Estimates for ideal, clean interfaces

surrogate r²SCAN+rVV10 gives a ScPt(110)/monoclinic MoTe2(001) junction an interfacial work of separation of 1.27 J m⁻².
surrogate r²SCAN+rVV10 gives an Al4C3(0001)/trigonal La2O3(01-11) junction an interfacial work of separation of 0.88 J m⁻².
surrogate r²SCAN+rVV10 predicts that Fm-3m Pd(100) on I4/mcm Ta2B(001) has an interfacial work of separation of 5.46 J m⁻².
surrogate r²SCAN+rVV10 predicts that Pm-3m HoTl(110) on P63/mmc Tm(10-10) has an interfacial work of separation of 2.18 J m⁻².
surrogate r²SCAN+rVV10 predicts that Fm-3m Rh2P(111) on Pbam Ru5Si3(100) has an interfacial work of separation of 3.69 J m⁻².
surrogate r²SCAN+rVV10 predicts that R-3 Mo3Te4(01-12) on P63/mmc AuSn(10-10) has an interfacial work of separation of 0.73 J m⁻².
surrogate r²SCAN+rVV10 gives a Tb(10-10)/LaCu2(0001) junction an interfacial work of separation of 2.88 J m⁻².
surrogate r²SCAN+rVV10 predicts that Pmn21 TaIrTe4(001) on C2/m NbAs2(001) has an interfacial work of separation of 1.16 J m⁻².
surrogate r²SCAN+rVV10 gives an IrO2(100)/MnAs(10-10) junction an interfacial work of separation of 2.43 J m⁻².
surrogate r²SCAN+rVV10 gives Fm-3m Ir(100) on P6/mmm TaB2(0001) an interfacial work of separation of 7.17 J m⁻².
surrogate r²SCAN+rVV10 predicts that Fm-3m LaBi(100) on P6222 CrSi2(10-10) (remark: this method failed a lab check: work of separation) has an interfacial work of separation of 1.85 J m⁻².
surrogate r²SCAN+rVV10 gives a LaZn5(0001)/V5Si3(110) junction an interfacial work of separation of 3.38 J m⁻².
surrogate r²SCAN+rVV10 predicts that a body-centered cubic W(111)/TiGa3(001) junction has an interfacial work of separation of 4.42 J m⁻².
surrogate r²SCAN+rVV10 predicts that an Er(0001)/PtAl(111) junction has an interfacial work of separation of 4.07 J m⁻².
surrogate r²SCAN+rVV10 predicts that a LaH2(111)/ThO2(111) junction (remark: this method failed a lab check: work of separation) has an interfacial work of separation of 1.6 J m⁻².
surrogate r²SCAN+rVV10 gives Pm-3m YMg(110) on C2/c NdB3O6(10-1) (remark: this method failed a lab check: work of separation) an interfacial work of separation of 1.25 J m⁻².